Predictions of a model fitted to DFT for possibly hypothetical materials (not calculations)

According to ML-r2SCAN+U, NiPtRh2O6 [R3] has a predicted band gap of 1.34 eV.

At the ML-r²SCAN level, PbCuAsO4 [P-1] shows a mean electron mass of 0.83 m_e.

According to ML-r²SCAN, Fe₄Mo₃O₁₄ [No. 121] has a bulk modulus of 115 GPa.

At the ML-r²SCAN level, the (010) surface of Ba2Ir21Pd2Pt4 [C222] shows a surface energy of 0.85 J/m2.